Surrogate-model predictions

At the surrogate HSE06 level, substitutional K on the Si sublattice paired with a Fe atom at an interstitial site in 4H-SiC shows a pair binding energy (K_Si(-2) + Fe_i(+1) → K_Si–Fe_i(-1)) of 2.35 eV.

At the ML-HSE06 level, the C_Mg substitutional defect immediately neighbouring the Hf_Mg substitutional defect in MgO [Fm-3m] shows a pair binding energy (C_Mg(0) + Hf_Mg(+1) → C_Mg–Hf_Mg(+1)) of 1.79 eV.

At the ML-predicted HSE06 level, Zn atom at an interstitial site [0] in cuprite Cu2O shows an energy barrier for diffusion (excluding formation) of 0.46 eV.

At the surrogate HSE06 level, Ti in place of one Ga atom beside Fe on the Ga site in β-Ga2O3 shows a reaction energy gain for Fe_Ga(+1) + Ti_Ga(+1) → Fe_Ga–Ti_Ga(+2) of -0.23 eV.

According to ML-predicted HSE06, a complex of Re at a Zr site and a missing O atom in baddeleyite (ZrO2) (remark: shallow levels aren't counted) has a +3/+2 ionization level above the VBM of 3.16 eV.

According to surrogate HSE06, P on Si's site next to interstitial N in hafnon (HfSiO4) has a binding energy for all-neutral constituents of 4.28 eV.

At the ML-estimated HSE06 level, the nearest-neighbour pair of Sr at a site normally held by Ga and the C_N substitutional defect in wurtzite GaN shows a binding energy of the pair in charge state 0 of 0.84 eV.

At the ML-predicted HSE06 level, a Cu atom at an interstitial site beside substitutional Si on the O sublattice in corundum (Al2O3) shows a binding energy of the complex formed via Si_O(+4) + Cu_i(+2) → Si_O–Cu_i(+6) of -1.96 eV.

At the surrogate HSE06 level, the Ta_Al-Fe_i complex in rhombohedral LaAlO3 (remark: shallow levels aren't counted) shows a transition level above valence band (+4/+3) of 1.89 eV.

According to ML-estimated HSE06, a complex of a single N atom replacing Ge and a single B atom replacing Si at nearest-neighbour separation in SiGe, ordered as zinc blende (the real alloy is random) has a binding energy (positive if they attract) (Fermi level at mid-gap) of 0.21 eV.

At the ML-HSE06 level, C on Hf's site next to Ge on Zr's site in Hf0.5Zr0.5O2 in hafnia's polar orthorhombic form, with Hf and Zr in alternate (001) planes (remark: shallow levels aren't counted) shows a transition level above valence band (-2/-4) of 4.6 eV.

According to surrogate HSE06, the 1NN complex of a single Na atom replacing Hf with a single F atom replacing O in polar orthorhombic HfO2 (remark: shallow levels aren't counted) has a 0/-2 thermodynamic level (from VBM) of 1.41 eV.

According to ML-predicted HSE06, a complex of calcium at a gallium site and an indium atom occupying a gallium site in zinc-blende GaAs has an association energy for Ca_Ga(-1) + In_Ga(0) → Ca_Ga–In_Ga(-1) of -0.05 eV.

At the surrogate HSE06 level, Cu on W's site next to interstitial Li in bulk 2H-WSe2 (remark: shallow levels aren't counted) shows a transition level below conduction band (0/-1) of 1.02 eV.

At the ML-predicted r2SCAN level, As(i) [-1] in YF3 (orthorhombic) shows a migration barrier of 0.63 eV.

According to estimated HSE06, F in interstitial configuration, q = +1 in TiO2 [I41/amd] (anatase) has an energy barrier for diffusion (excluding formation) of 2.04 eV.

At the estimated HSE06 level, C(i), q = +2 in Si2N2O (orthorhombic) shows a migration barrier of 1.48 eV.

At the surrogate HSE06 level, Li substituting for Ga in the first coordination shell of Cd on the In sublattice in In0.5Ga0.5As, with In and Ga in alternate (001) planes (the real alloy is mostly random) (remark: shallow levels aren't counted) shows a location of ε(-1/-2) above the valence band edge of 0.34 eV.

At the surrogate HSE06 level, a complex of Be on the Si site and C substituting for Si in low quartz (SiO2) shows a binding energy at E_F = the conduction band's bottom of 0.01 eV.

At the ML-predicted HSE06 level, interstitial F next to interstitial Ni in α-quartz GeO2 shows a binding energy evaluated at mid-gap of 1.62 eV.

At the estimated HSE06 level, one B atom in place of a host Zr atom paired with the Si monovacancy at nearest-neighbour distance in zircon, ZrSiO4 (remark: shallow levels aren't counted) shows a E_C − ε(-2/-4) of 3.15 eV.

At the estimated HSE06 level, As on Ca's site next to Hf on Ca's site in CaF2 [Fm-3m] shows a reaction energy gain for As_Ca(-1) + Hf_Ca(0) → As_Ca–Hf_Ca(-1) of 2.6 eV.

According to surrogate HSE06, Ge_B bound to a nearest-neighbour B vacancy with charge 0 in zinc-blende BAs has a kinetic barrier to long-range diffusion of 3.78 eV.

According to ML-HSE06, the Se_Si-H_i complex in diamond cubic Si [Fd-3m] (remark: shallow levels aren't counted) has a charge transition level (+1/0) below the conduction band minimum of 0.1 eV.

At the ML-HSE06 level, a sodium interstitial beside interstitial hydrogen in wurtzite BeO shows a fixed-charge binding energy for H_i(-1) + Na_i(+1) → H_i–Na_i(0) of 1.27 eV.

At the ML-HSE06 level, interstitial Li beside Li on the Ga site in zinc-blende GaSb shows a neutral-state association energy of 1.46 eV.

At the estimated HSE06 level, the Al_Ge-Te_Ge pair in germanium shows a binding energy of the neutral pair of 1.59 eV.

At the ML-DFT-HSE06 level, a H interstitial defect complexed with a vanadium interstitial defect in cubic indium oxide (remark: shallow levels aren't counted) shows a transition level ε(3+/2+) measured down from the CBM of 0.67 eV.

At the ML-estimated HSE06 level, interstitial chlorine beside a C_N substitution in cubic BN shows a binding energy (positive if they attract) (Fermi level at mid-gap) of 2.11 eV.

According to estimated HSE06, one Nb atom in place of a host Sn atom next to the As_O substitutional defect in rutile SnO2 [P42/mnm] (remark: shallow levels aren't counted) has a ε(+4/+2) − E_V of 1.05 eV.

According to ML-estimated HSE06, substitutional Sn on the Si site immediately neighbouring one S atom in place of a host N atom in beta-Si3N4 (remark: shallow levels aren't counted) has a transition level above valence band (-1/-3) of 5.49 eV.

According to estimated HSE06, P_Zn–V_Zn pair in charge state +1 in ZnO (wurtzite) has an energy barrier for diffusion (excluding formation) of 2.85 eV.